Estimates, from a fitted model

Columns: ML-estimated atomic volume [Å³]; ML-estimated thermal conductivity [W/(m K)]
SrLi2Si2O6 11.7 2.02
Na2TiSO6 12.4 2.25
rubidium phosphide 41 0.76
KNdO2 17.7 4.03
Tl4O4N2MoBr2 22 0.66
V2NiH2O7 10.6 2.55
CaCuP2 (P4/nmm) 18.0 16.4
Ce15B14N19 12.9 6.2
HC5SBrN3O 14.8 2.13
Al5ZnP3S16 23 2.16
Cs2N2Pt 27 1.79
Nb4H9Br2Si 11.9 5.3
HoFe3P3H7O16 9.9 2.25
Sc2Al0.15Ga0.85F9 14.8 5.3
Tb0.4Ho0.6ScO3 12.4 2.12
Nd2O2.8S4.2As4 (Pmn21) 21 1.43
cobalt(II) hexafluoroarsenate 13.2 1.82
Eu7Cl12N 26 1.06
Ga0.1GeZn0.9N2 11.6 22.1
OsTiRuO6 10.7 9.2
MnH4O6N2Cl2 12.5 1.39
GdLu3O6 14.3 5.1
P2BrF3 21 1.80
ErB4Au 10.9 24.4